These calculated values have been blurred a little, so none is exact.

The two-dimensional migration barrier ΔE_m in the (2 0 1) plane (upper limit) obtained with approximate DFT-r2SCAN for La interstitial migration in β-Ga2O3 (q = +3) (remark: r2SCAN's barrier changed by +0.32 eV from the smaller supercell to the larger, so it may not be converged in the cell's size; In r2SCAN a form with the displaced host atom further from the guest, or the host further rearranged, lies up to 0.8 eV below the lowest compact form; The r2SCAN search in 90 sites also met a path whose top is at only about 1.1 eV) is 2.21 eV.
Approximate DFT-r2SCAN puts the activation barrier for 3D migration (upper bound) for H interstitial migration in rhombohedral LaAlO3 (q = -1) at about 1.46 eV.
What does approximate DFT-r2SCAN give for the activation barrier for 3D migration (upper bound) of Al interstitial migration in α-quartz SiO2 (q = +3)? about 1.54 eV.
In approximate DFT-r2SCAN, the activation barrier for 3D migration (upper bound) associated with Sb interstitial migration in α-quartz SiO2 (q = +3) (remark: The lowest form's or the saddle's largest moves, in the smaller cell and then in HSE06, add up to over 0.8 Å, so HSE06's value is less sure) is about 2.23 eV.
In approximate DFT-r2SCAN, the activation barrier for 3D migration (upper bound) associated with Ni interstitial migration in polar orthorhombic HfO2 (q = +2, unpaired electrons: 2) is 4.12 eV.
For Al interstitial migration in orthorhombic Si2N2O (q = +1), the two-dimensional migration barrier ΔE_m in the (0 1 0) plane (upper limit) at the approximate DFT-r2SCAN level of theory is 2.87 eV.
The entry for S interstitial migration in hexagonal La2O3 (q = +2) records the approximate DFT-r2SCAN activation barrier for 3D migration (upper bound) as about 1.4 eV.
When P migration by the vacancy mechanism in NiSi (Pnma, orthorhombic, on Si's site, paired with a vacancy of Si) is treated with approximate DFT-r2SCAN, the activation barrier for 3D migration (upper bound) is about 2.12 eV.
For Ge interstitial migration in ordered ferroelectric Hf0.5Zr0.5O2 (q = +4), the activation barrier for 3D migration (upper bound) at the approximate DFT-r2SCAN level of theory is 4.20 eV.
The activation barrier for 3D migration (upper bound) obtained with approximate DFT-r2SCAN for B interstitial migration in rutile SnO2 (q = +3) is 1.99 eV.
The value we adopt for the approximate DFT-r2SCAN activation barrier for 3D migration (upper bound) of B migration by the interstitial mechanism in Ga2O3 (C2/m, β-phase, charge +3) is about 1.88 eV.
Density functional theory with approximate DFT-r2SCAN puts the activation barrier for 3D migration (upper bound) for diffusion of the Mg_Ti-V_Ti complex in anatase TiO2 (q = -6) (remark: The guest and the vacancy have formal charges of one sign, so they may repel, and be kept together only by the definition) at 2.3 eV.
